Calculated results with some random noise added

4H-SiC, complex formed by a magnesium atom occupying a silicon lattice site and a fluorine atom occupying a carbon lattice site | approximate DFT-HSE06 | binding energy (positive if they attract) (between neutral defects) 5.35 eV
monoclinic HfO2 (P21/c, No. 14), complex formed by a magnesium atom occupying a hafnium lattice site and an indium atom occupying a hafnium lattice site | approximate DFT-HSE06 | binding energy (positive if they attract) (Fermi level at mid-gap) -0.23 eV